Formula & Symmetry & Case & Theory & Remark & Result \\
\hline
MnPdF4 & C2/c & - & ML-DFT-r2SCAN & - & effective mass of a hole (m*_h) 4.5 m_e \\
ErFeIrSi2W8 & Immm & - & ML-r2SCAN, quasi-harmonic to first order & - & r²SCAN orientation-averaged coefficient of linear thermal expansion at 300 K 5.6 ppm/°C \\
BaGe2As2 & P42mc & S on As's site & ML-r2SCAN+rVV10 with HSE06 band edges & further charges may be stable & (1−/0) level relative to the valence band maximum 0.65 eV \\
hexagonal TaSi2(0001)/cubic MgAl2O4(110) & - & - & ML-r2SCAN+rVV10 with HSE06 band edges & this method failed a lab check & Φ_Bn 2.98 eV \\